According to ML-DFT-r2SCAN, Zr4MnFeC8 in I-42d, tetragonal has a d ln M/d ln V of 2.20.
According to ML-DFT-r2SCAN, TiNi2 in Pm-3n, cubic has a d ln M/d ln V of 4.39.